## Ta₂O₅–P₂O₅–GeO₂ glass (50 mol% Ta₂O₅, 31.8 mol% P₂O₅, 18.2 mol% GeO₂)
ML-r2SCAN+rVV10 results
remark: a learned potential made the glass
dens.: 5.36 g/cc

## CaTiO₃ (100) (orthorhombic perovskite structure) with a Sn (100) overlayer
ML-r2SCAN+rVV10 results
remark: this method failed a lab check
ideal work of separation: 0.63 J m-2